Surrogate-model predictions for known or invented materials (not first-principles results):

According to ML-r2SCAN with HSE06 band edges, a Pr atom occupying a Mg lattice site (PrMg) in Mg2NbN3 [C2/c] (under the most favorable growth conditions for the defect) (remark: further charges may be stable) has a formation energy with the Fermi level at midgap of 1.31 eV.
At the ML-r2SCAN+U level, La2MnVO6 [P2_1/c] shows a predicted band gap of 0.61 eV.
At the ML-r2SCAN+U level, NaNiVO4 [C2/c] shows a heat of formation of -2.07 eV/atom.
At the ML-r2SCAN+rVV10 with HSE06 band edges level, the Ni(111)/LaGaO3(100) interface shows an electron barrier height of 2.10 eV.
At the ML-GGA-PBEsol level, the (113) facet of V3AlC [Cmcm] shows a γ_surf of 2.61 J m-2.
At the ML-r²SCAN level, the (01-1) facet of C4H12FeN10S4 [P-1] shows an ionization potential of 4.46 eV.
According to ML-r²SCAN, the (100) facet of ScSr [P4/mmm] has a γ_surf of 0.59 J m-2.
At the ML-r2SCAN+rVV10 with HSE06 band edges level, a cubic Na(110)/rhombohedral BiFeO3(11-20) Schottky contact (remark: this method failed a lab check) shows an electron barrier height of 0.81 eV.
According to ML-HSE06 + spin-orbit coupling, a GaAs/Ge0.03125Si0.96875 heterostructure, pseudomorphic on Ge(001) (remark: this method failed a lab check) has a barrier height for electrons going from GaAs to Si0.96875Ge0.03125 of -0.68 eV.
According to ML-r2SCAN with HSE06 band edges, AlGaN2(0001) contacted by LaSi (remark: this method failed a lab check) has an electron barrier height of 0.63 eV.
According to ML-r²SCAN, TaCo6Pd6 [P6/mmm] has a bulk modulus of 193 GPa.
At the ML-r²SCAN level, an amorphous SiO2–HfO2 dielectric stack incorporating a layer of W–Mg–O with cation fractions of 75% W and 25% Mg (remark: a learned potential made the glass; this method failed a lab check; the HfO2 is largely crystalline) shows a threshold voltage shift of -0.194 V.
According to ML-r2SCAN+rVV10 with HSE06 band edges, a hexagonal PdTe(10-10)/tetragonal LaCuOS(001) Schottky contact (remark: this method failed a lab check) has an electron barrier height of 2.34 eV.
At the ML model of the study of a defect (r2SCAN, against HSE06's band edges) level, a Cr atom occupying a Ge lattice site (CrGe) in Ag2CdGeS4 [Pna2_1] (remark: further charges may be stable) shows a defect formation energy at mid-gap under the most favorable growth conditions of 1.03 eV.
According to ML-r²SCAN, CsCa8BiO9 [R-3] has a bulk modulus of 82 GPa.
At the ML-r²SCAN level, Sm2Zr3Ge4 [P21/c] shows a G of 65 GPa.
At the ML-r2SCAN+rVV10 level, CsInN [C2/m] (temperature: 300) shows a lattice contribution to the thermal conductivity at 300 K (directional average, single isotope per element, r2SCAN + BTE) of 2.66 W m-1 K-1.
According to ML-r²SCAN, Ca3YMn24 [Cmmm] has a heat of formation of 0.01 eV/atom.
At the ML-r2SCAN with hybrid band edges level, the a-SiTe1.22N0.52/4H-SiC heterojunction (remark: a learned potential made the glass; this method failed a lab check) shows a conduction band offset (Si1Te1.22N0.52 relative to 4H-SiC) of 0.71 eV.
According to ML-r2SCAN+rVV10, a stack of two CrPSe3 monolayers (remark: this method failed a lab check) has a reversible work of separation per unit interface area of 0.287 J m-2.
According to ML-r²SCAN, Ga13Pt2 [Ia-3d] has a heat of formation of -0.14 eV/atom.
According to ML-r²SCAN, PTa3C4 [Cmmm] has a predicted band gap of 0.00 eV.
According to ML-r2SCAN+rVV10 with HSE06 band edges, a cubic Pt(100)/orthorhombic SrCO3(001) Schottky contact, fit 4 (remark: this method failed a lab check) has an electron barrier height of 3.93 eV.
At the ML-r2SCAN with HSE06 band edges level, Zn vacancy in NaTa2NbZnN6 [C2/c] (remark: further charges may be stable) shows a trap level Et − Ev (1+/0) of 0.60 eV.